Ag(110)/GaTe monolayer / ML-r²SCAN+rVV10 / work of adhesion W_adh for rigid separation: 0.6 J m-2
Mg2SbN (R-3m), (0001) surface / ML-r2SCAN / H adsorption energy (r2SCAN): -0.4 eV
GaN/Sr0.9Hf0.1O1.1 interface / ML-r²SCAN with hybrid band edges (remark: a learned potential made the glass; this method failed a lab check) / CBO (Sr0.9Hf0.1O1.1 relative to GaN): 1.2 eV
film of P63/mmc Mg(10-10) on Fm-3m PbS(100) / ML-r²SCAN+rVV10 (remark: this method failed a lab check) / ideal work of separation (W_sep): 0.8 J m-2
BiAsS3 (Pnma), (001) facet, from the bulk band edges / ML-r²SCAN+rVV10 / ionization potential (IP): 5.7 eV
Ru3Pd4La (P4/mmm) / ML-r2SCAN / heat of formation: -0.1 eV atom⁻¹
GaTaB (Cmcm) / ML-r2SCAN / G-modulus: 122 GPa
Gd7YScCd7Ni15 (Fm-3m) / ML-r2SCAN / G-modulus: 35 GPa
Cr3C2 (trichromium dicarbide) (P63/mmc) / ML-r2SCAN / heat of formation: 0.1 eV atom⁻¹
C4H9NOS2 (I-4c2) / ML-r²SCANh / ε_inf: 2.7
interface between ZrRh3 and BeTe(001) / ML-r2SCAN / areal energy density of the interface: 0.4 J m-2
amorphous Hf69W31 oxide / ML-r2SCAN (remark: a learned potential made the glass) / static relative permittivity εr: 15